Approximate values from a learned model.

rhombohedral P<sub>2</sub>W<sub>3</sub>O<sub>14</sub> (R-3m) by ML-r²SCAN → r2SCAN electronic dielectric constant 4.45
SrFeS2 (P4/mmm) by ML-r2SCAN+U and HSE06 → high-frequency dielectric constant ε<sub>∞</sub> 6.67
Y9PoSe2O9F3 (P-1) by ML-HSE → high-frequency dielectric constant ε<sub>∞</sub> 4.89
K6Na2Pa3AgTe12 (Pna21) by ML-HSE → high-frequency dielectric constant ε<sub>∞</sub> 6.08
hexagonal Nd<sub>4</sub>FeOSe<sub>6</sub> (P6<sub>3</sub>mc) by ML-HSE → high-frequency dielectric constant ε<sub>∞</sub> 7.15
Ga2Si3Ag2Te2Se3 (Cc) by ML-r2SCAN and r2SCAN+rVV10 → high-frequency dielectric constant ε<sub>∞</sub> 11.0
monoclinic NaAlH<sub>3</sub> (P2<sub>1</sub>/c) by ML-r²SCAN → r2SCAN electronic dielectric constant 3.39
rhombohedral Rh<sub>3</sub>AsSe<sub>6</sub> (R3m) by ML-r²SCAN → r2SCAN electronic dielectric constant 21.8